Estimated by a model fitted to DFT

* BAs(110) [F$\bar{4}$3m] with a LuPd(110) [Pm$\bar{3}$m] overlayer: ML-estimated r2SCAN+rVV10 (remark: this method failed a lab check: work of separation) work of separation W$_{sep}$ 2.43 J/m^2
* Ta(110)/Nb-terminated 211 MAX-type Nb$_2$AlC(0001): ML-estimated r2SCAN+rVV10 (remark: this method has passed no lab check, and failed one on pairs that react) work of separation W$_{sep}$ 5.45 J/m^2
* Pr$_2$O$_3$(0001) [P$\bar{3}$m1] with a CuScS$_2$(11$\bar{2}$0) [P3m1] overlayer: ML-estimated r2SCAN+rVV10 work of separation W$_{sep}$ 1.15 J/m^2
* MgAl$_2$Se$_4$(0001) [R$\bar{3}$m] with a CaI$_2$(0001) [P$\bar{3}$m1] overlayer: ML-estimated r2SCAN+rVV10 work of separation W$_{sep}$ 0.17 J/m^2